| Crystal | Method | Remark | Result |
|---|---|---|---|
| monoclinic SrSiO3(10-1) deposited on rhombohedral RbTbSe2(10-14), fit 2 | ML-r2SCAN+rVV10 with HSE06 band edges | 4f levels left out | valence-band edge of SrSiO3 above that of RbTbSe2 -3.22 eV |
| cubic KMgF3(110) deposited on TiO2(110) (P42/mnm) | ML-r2SCAN+rVV10 with HSE06 band edges | - | valence-band edge of KMgF3 above that of TiO2 -3.22 eV |
| cubic Cs2PbCl6(100) deposited on monoclinic BiVO4(010), fit 2 | ML-r2SCAN+rVV10 with HSE06 band edges | - | valence-band edge of Cs2PbCl6 above that of BiVO4 0.26 eV |
| cubic BaF2(111) deposited on cubic Li2O(111) | ML-r2SCAN+rVV10 with HSE06 band edges | - | valence-band edge of BaF2 above that of Li2O -4.17 eV |
| trigonal La2O3(0001) deposited on cubic NbRuSb(110) | ML-r2SCAN+rVV10 with HSE06 band edges | - | valence-band edge of La2O3 above that of NbRuSb -3.19 eV |
| P4/nmm ThOS(001) on P-4m2 Ga2AsP(100) [zincblende (110)] | ML-r2SCAN+rVV10 with HSE06 band edges | - | valence-band edge of ThOS above that of Ga2AsP -1.69 eV |
| orthorhombic Si2N2O(110) deposited on tetragonal CaWO4(101), fit 2 | ML-r2SCAN+rVV10 with HSE06 band edges | - | valence-band edge of Si2N2O above that of CaWO4 1.40 eV |
| Pnnm FeP2(010) on Pm-3m Ca3BiN(100), fit 2 | ML-r2SCAN+rVV10 with HSE06 band edges | - | valence-band edge of FeP2 above that of Ca3BiN -1.29 eV |
| tetragonal SrO2(001) deposited on rhombohedral Al2O3(0001) | ML-r2SCAN+rVV10 with HSE06 band edges | - | valence-band edge of SrO2 above that of Al2O3 0.92 eV |
| Fd-3m ZnGa2O4(100) on Fm-3m K2PdCl6(111) | ML-r2SCAN+rVV10 with HSE06 band edges | - | valence-band edge of ZnGa2O4 above that of K2PdCl6 -0.42 eV |
| rhombohedral CaCO3(0001) deposited on rhombohedral NiBr2(0001) | ML-r2SCAN+rVV10 with HSE06 band edges | - | valence-band edge of CaCO3 above that of NiBr2 0.12 eV |
| tetragonal Cs2HgO2(101) deposited on InSe(0001) (P63/mmc) | ML-r2SCAN+rVV10 with HSE06 band edges | - | valence-band edge of Cs2HgO2 above that of InSe 0.78 eV |
| orthorhombic Ag2GeO3(010) deposited on tetragonal BaSe3(100) | ML-r2SCAN+rVV10 with HSE06 band edges | - | valence-band edge of Ag2GeO3 above that of BaSe3 -0.26 eV |
| InSe(0001) (P-6m2) deposited on orthorhombic YF3(010) | ML-r2SCAN+rVV10 with HSE06 band edges | - | valence-band edge of InSe above that of YF3 5.07 eV |
| cubic Ge(100) deposited on tetragonal Ba2HfS4(001) | ML-r2SCAN+rVV10 with HSE06 band edges | - | valence-band edge of Ge above that of Ba2HfS4 2.22 eV |
| cubic Na2S(111) deposited on monoclinic GdTaO4(001) | ML-r2SCAN+rVV10 with HSE06 band edges | 4f levels left out | valence-band edge of Na2S above that of GdTaO4 2.70 eV |
| trigonal SnS2(0001) deposited on cubic Si(110), fit 4 | ML-r2SCAN+rVV10 with HSE06 band edges | - | valence-band edge of SnS2 above that of Si -0.87 eV |
| monoclinic ScNbO4(110) deposited on rhombohedral GeTe(11-20) | ML-r2SCAN+rVV10 with HSE06 band edges | - | valence-band edge of ScNbO4 above that of GeTe -4.10 eV |
| R3m ZrCl2(0001) on C2/m AlNbO4(20-1) | ML-r2SCAN+rVV10 with HSE06 band edges | - | valence-band edge of ZrCl2 above that of AlNbO4 2.60 eV |
| rhombohedral InF3(10-14) deposited on rhombohedral CaMgC2O6(10-14) | ML-r2SCAN+rVV10 with HSE06 band edges | - | valence-band edge of InF3 above that of CaMgC2O6 -2.44 eV |
| cubic MgAl2O4(110) deposited on rhombohedral RbSmO2(0001) | ML-r2SCAN+rVV10 with HSE06 band edges | 4f levels left out | valence-band edge of MgAl2O4 above that of RbSmO2 -4.97 eV |
| tetragonal ZnSiAs2(100) deposited on monoclinic Ca3WO6(001), fit 4 | ML-r2SCAN+rVV10 with HSE06 band edges | - | valence-band edge of ZnSiAs2 above that of Ca3WO6 3.35 eV |
| rhombohedral NaInSe2(10-14) deposited on cubic Ge(110) | ML-r2SCAN+rVV10 with HSE06 band edges | - | valence-band edge of NaInSe2 above that of Ge -1.90 eV |
| tetragonal ZnAl2Se4(100) deposited on tetragonal CdZnTe2(001) [zincblende (100)] | ML-r2SCAN+rVV10 with HSE06 band edges | - | valence-band edge of ZnAl2Se4 above that of CdZnTe2 -2.14 eV |